Machine-learning estimates for materials that may not exist (not simulated directly).

a-Co76Ga14Zr5B5
functional: ML-DFT-r2SCAN
remark: a learned potential made the glass
mean coordination: 12.3

amorphous Sn48Se35Te17
functional: ML-r²SCAN+rVV10
remark: a learned potential made the glass
mean coordination: 3.0

melt-quenched amorphous Zr9La8Te83
functional: ML-r²SCAN+rVV10
remark: a learned potential made the glass
mean coordination: 3.1

melt-quenched amorphous Ti10Ge64Se26
functional: ML-r²SCAN+rVV10
remark: a learned potential made the glass
mean coordination: 4.0

melt-quenched amorphous Ge26As21Sb3Te50
functional: ML-r²SCAN+rVV10
remark: a learned potential made the glass
mean coordination: 2.8

melt-quenched amorphous Ag27Ga11Se62
functional: ML-r²SCAN+rVV10
remark: a learned potential made the glass
mean coordination: 4.0

melt-quenched amorphous Ga17Ge28Se55
functional: ML-r²SCAN+rVV10
remark: a learned potential made the glass
mean coordination: 3.0

melt-quenched amorphous As36Te55S9
functional: ML-r²SCAN+rVV10
remark: a learned potential made the glass
mean coordination: 2.4